Machine-learning estimates, not calculations

ML-predicted r2SCAN+rVV10 gives a film of Nb3Al2C(110) on KH(110) (remark: this method failed a lab check: work of separation) a separation work of 1.2 J m-2.
ML-predicted r2SCAN+rVV10 predicts that P6222 NbSi2(0001) on Pm-3m NdHg(111) has a separation work of 2.49 J m-2.
ML-predicted r2SCAN+rVV10 predicts that a film of SrBi2Ta2O9(100) on BaO(100) has a separation work of 1.33 J m-2.
ML-predicted r2SCAN+rVV10 predicts that a film of TiSi2(111) [Fddd] on Ta(100) has a separation work of 4.29 J m-2.
ML-predicted r2SCAN+rVV10 predicts that I4/mmm TiAl3(001) on P213 CoSi(100) has a separation work of 3.57 J m-2.
ML-predicted r2SCAN+rVV10 gives a film of Nb4N5(100) on TaAs(101) a separation work of 2.05 J m-2.
ML-predicted r2SCAN+rVV10 predicts that Fm-3m Ir(111) on I4/mmm Ca4Sb2O(001) (remark: this method failed a lab check: work of separation) has a separation work of 2.09 J m-2.
ML-predicted r2SCAN+rVV10 predicts that P63/mmc Co(0001) on Cmcm Zr3AlN(001) has a separation work of 3.77 J m-2.
ML-predicted r2SCAN+rVV10 predicts that I4/mmm In(001) on R3m MoS2(0001) (remark: this method failed a lab check: work of separation) has a separation work of 0.39 J m-2.
ML-predicted r2SCAN+rVV10 predicts that Pm-3n Mo3Si(110) on P-4m2 InGaAs2(100) [zincblende (110)] (remark: this method failed a lab check: work of separation) has a separation work of 3.28 J m-2.
ML-predicted r2SCAN+rVV10 gives a film of TaP(101) on YbHg(110) a separation work of 2.39 J m-2.
ML-predicted r2SCAN+rVV10 gives a film of V3B4(112) on Ag3PS4(100) (remark: this method failed a lab check: work of separation) a separation work of 1.75 J m-2.
ML-predicted r2SCAN+rVV10 predicts that a film of VP(10-10) on TbPO4(110) (remark: this method failed a lab check: work of separation) has a separation work of 0.59 J m-2.
ML-predicted r2SCAN+rVV10 predicts that I4/mcm Ta2Si(112) on R-3m GeSb2Te4(0001) (remark: this method failed a lab check: work of separation) has a separation work of 2.07 J m-2.
ML-predicted r2SCAN+rVV10 gives a film of Cu(110) on Si2N2O(110) (remark: this method failed a lab check: work of separation) a separation work of 1.7 J m-2.
ML-predicted r2SCAN+rVV10 predicts that a film of LuRh2(111) on Cu3Au(100) has a separation work of 3.75 J m-2.